Approximate values from a learned model for known or invented materials (not calculations)

When TaMg2ScN4 (space group Pmn21, #31) is calculated with ML-DFT (r2SCAN), the strongest infrared line is 614 cm-1. We ran ML-DFT (r2SCAN) on ScSr2F7 (space group P21/c, #14) and found that its strongest infrared line is 354 cm-1.